LiMnP3O9 (#19) / ML-r2SCAN+U / m*_DOS (electrons): 0.53 m_e
Ba3Mn3Zn2Cl2O8 (#119) / ML-r2SCAN+U / F_vib including zero-point energy at 50 K: 48.1 meV atom⁻¹
WMo3Se2S6 (#187) / ML-r2SCAN+rVV10 shifted to the HSE06 gap / ordinary index n_o at 589 nm (E ⊥ c): 4.90
LiCoGe2 (#225) / ML-r²SCAN / absorptive part ε_2 of the interband dielectric function averaged from 800 to 2500 nm: 29.1
Sn6Bi6Te5Se10 (P3m1) / ML-r2SCAN+rVV10 / predicted smallest direct band-gap energy E_g,dir: 0.30 eV
NaPr10Nd12Sb3Te17 (#1) / ML-r2SCAN+rVV10 / formation energy per atom including spin-orbit coupling: -1.60 eV/atom
elpasolite Cs2KYbF6 (110) / ML-r²SCAN / E − E_VBM of occupied surface states: 0.298 eV
Ba2MgSc2Mn2S8 (#62) / ML-r2SCAN with spin–orbit coupling / conduction-electron spin splitting: 0.0 meV
ZrAgB (#164) / ML-r²SCAN / interband imaginary permittivity ε″ at 1.5 eV: 27.9
Ba3RhN3 (0001) (#176) / ML-r²SCAN / half the trace of the surface stress tensor (tensile positive): 0.83 N/m
CdF2 (#166), at T = 300 K / ML-r2SCAN+rVV10 / lattice part of the thermal conductivity along c: 3.36 W/(m·K)
Mn2Pd9Al (#123) / ML-r²SCAN / volume: 14.7 Å3/atom
Pt4Bi2O (#140) / ML-r²SCAN / imaginary part of the dielectric function at 633 nm: 23.9
CaZn2F6 (#14) / ML-r²SCAN / θ_D (from mean phonon frequency): 482 K
LaZrGe2 (I-4m2) / ML-r²SCAN / reflectivity at 550 nm: 47.3 %
Sc2PtSbAs (#11) / ML-r2SCAN+rVV10 / interband imaginary permittivity ε″ at 1.25 eV: 17.1